Values estimated by a neural network for real and hypothetical materials (not simulated directly).

We ran ML-r²SCAN on MgBa₂Si₂ (C2/m) and found that its light transmittance τv of a 10 nm layer is 25.8 %.

When Pt₂Pd₃Mo₃Ni₂Sc₆ (P-62m) is calculated with ML-r²SCAN, the light transmittance τv of a 10 nm layer is 21.4 %.

When ScRh₃Ba₂ (R-3m) is calculated with ML-r²SCAN, the light transmittance τv of a 10 nm layer is 26.9 %.

We ran ML-r²SCAN on V2Fe5Mo (Pbam) and found that its light transmittance τv of a 10 nm layer is 15.6 %.

We ran ML-r²SCAN on Sc₃Co₂Ba₂ (C2/m) and found that its light transmittance τv of a 10 nm layer is 26.4 %.

When BaCa2Te9 (Pmma) is calculated with ML-r2SCAN+rVV10, the light transmittance τv of a 10 nm layer is 51.3 %.

We ran ML-r²SCAN on Ga₃RhLa₄ (C2/m) and found that its light transmittance τv of a 10 nm layer is 25.4 %.

We ran ML-r2SCAN+rVV10 on Zr₅SrSe₇ (P4/mmm) and found that its light transmittance τv of a 10 nm layer is 55.1 %.

We ran ML-r²SCAN on Mo₂GeC (P6₃/mmc) and found that its light transmittance τv of a 10 nm layer is 25.1 %.

We ran ML-r²SCAN on CaPtSbSi (Cmcm) and found that its light transmittance τv of a 10 nm layer is 33.9 %.

When Ir5In7 (I4mm) is calculated with ML-r²SCAN, the light transmittance τv of a 10 nm layer is 30.5 %.

We ran ML-r²SCAN on Ga₂Pt₂Ca₃Ge₄ (P-3m1) and found that its light transmittance τv of a 10 nm layer is 30.0 %.

When GaCo₂ (P2/m) is calculated with ML-r²SCAN, the light transmittance τv of a 10 nm layer is 27.3 %.

When ScMgRuAu (F-43m) is calculated with ML-r²SCAN, the light transmittance τv of a 10 nm layer is 32.6 %.

We ran ML-r²SCAN on Sr2AlGe2 (P4/mbm) and found that its light transmittance τv of a 10 nm layer is 26.3 %.

We ran ML-r²SCAN on NiLaB₄ (Pbam) and found that its light transmittance τv of a 10 nm layer is 34.5 %.

We ran ML-r²SCAN on Ag₄Ni₃CoTi₈ (P4/mmm) and found that its light transmittance τv of a 10 nm layer is 29.4 %.

When GaRh₂Sc (P4/mmm) is calculated with ML-r²SCAN, the light transmittance τv of a 10 nm layer is 23.5 %.

When NiAu3 (R-3m) is calculated with ML-r²SCAN, the light transmittance τv of a 10 nm layer is 29.0 %.

When MnRuRhO5 (P3m1) is calculated with ML-r²SCAN, the light transmittance τv of a 10 nm layer is 51.0 %.

When In₂LaSr₃ (Pm-3m) is calculated with ML-r²SCAN, the light transmittance τv of a 10 nm layer is 37.3 %.

We ran ML-r²SCAN on AlMgSr (Pnma) and found that its light transmittance τv of a 10 nm layer is 26.3 %.

We ran ML-r²SCAN on PdIr₂Sc₃ (P4/mmm) and found that its light transmittance τv of a 10 nm layer is 41.6 %.

When Au₄PtHf (Imma) is calculated with ML-r²SCAN, the light transmittance τv of a 10 nm layer is 22.3 %.